Estimated by a model fitted to DFT

ML-HSE06 gives a defect pair of a substitutional chlorine impurity at the oxygen site and a substitutional nitrogen impurity at the oxygen site (Cl(O)–N(O)) in theta-Al2O3 an association energy for Cl(O)• + N(O)′ ⇌ (Cl(O)-N(O))× (energy cost of separating the pair) of 0.74 eV. estimated HSE06 gives a defect pair of a substitutional aluminum impurity at the zirconium site and a substitutional rhenium impurity at the zirconium site (Al(Zr)–Re(Zr)) in m-O2Zr an association energy for Al(Zr)′ + Re(Zr)•• ⇌ (Al(Zr)-Re(Zr))• (energy cost of separating the pair) of 0.65 eV. ML-estimated HSE06 gives a defect pair of a substitutional aluminum impurity at the hafnium site and a substitutional lithium impurity at the hafnium site (Al(Hf)–Li(Hf)) in monoclinic HfO2 an association energy for Al(Hf)× + Li(Hf)× ⇌ (Al(Hf)-Li(Hf))× (energy cost of separating the pair) of 1.38 eV. ML-HSE06 gives a defect pair of a substitutional chlorine impurity at the carbon site and a substitutional sulfur impurity at the carbon site (Cl(C)–S(C)) in 4H-CSi (P63mc) an association energy for neutral defects (energy cost of separating the pair) of 0.72 eV.